Machine-learning estimates, not calculations

2H-Se2W [P63/mmc], S–Co defect pair (S(Se)–Co(i)) by ML-estimated HSE06 → E_bind (positive if bound) for S(Se)^{0} + Co(i)^{0} -> (S(Se)–Co(i))^{0} 0.01 eV
hexagonal La2O3 [P-3m1], Na on La's site next to interstitial Fe by ML-predicted HSE06 → E_bind (positive if bound) for Na(La)^{2-} + Fe(i)^{3+} -> (Na(La)–Fe(i))^{+} 1.73 eV